Machine-learning estimates, not calculations

Task: estimate the ML-predicted r²SCAN+rVV10 result for Pt2Si3(0001) (P6_3/mmc) on a Ba3SnO(111) (Pm-3m) substrate.
Answer: work of separation W_sep 2.3 J/m2

Q: What does ML-predicted r²SCAN+rVV10 give for Ta2Se(001) (P4/nmm) on a PbSe(110) (Fm-3m) substrate (remark: this method failed a lab check: work of separation)?
A: The work of separation W_sep is 0.5 J/m2.

Task: estimate the ML-predicted r²SCAN+rVV10 result for V3Si(100) (Pm-3n) on a MgTa2O6(100) (P4_2/mnm) substrate (remark: this method failed a lab check: work of separation).
Answer: work of separation W_sep 2.2 J/m2

Q: What does ML-predicted r²SCAN+rVV10 give for Pm-3m RbAu(110) on P-3m1 La2O2S(0001)?
A: The work of separation W_sep is 0.5 J/m2.

Q: What does ML-predicted r²SCAN+rVV10 give for Hf2Si(211) (I4/mcm) on a TlBiS2(0001) (R-3m) substrate (remark: this method failed a lab check: work of separation)?
A: The work of separation W_sep is 0.7 J/m2.

Q: What does ML-predicted r²SCAN+rVV10 give for P4mm BaTiO3(100) on I4/mmm Ba2ZrS4(101)?
A: The work of separation W_sep is 0.8 J/m2.

Task: estimate the ML-predicted r²SCAN+rVV10 result for Nb3S4(10-10) (P6_3/m) on a GaN(10-10) (P6_3mc) substrate (remark: this method failed a lab check: work of separation).
Answer: work of separation W_sep 1.4 J/m2

Task: estimate the ML-predicted r²SCAN+rVV10 result for ZrH2(101) (I4/mmm) on a CoGe(110) (C2/m) substrate.
Answer: work of separation W_sep 2.8 J/m2